# Values estimated by a neural network for materials that may not exist (not simulated directly)

[ML-HSE06] tetragonal Cu2MgTe2 (space group P-42_1m, tetragonal): birefringence = 0.031
[ML-r2SCAN and r2SCAN+rVV10] orthorhombic Ba3GaSb3 (space group Cmce, orthorhombic): birefringence = 0.211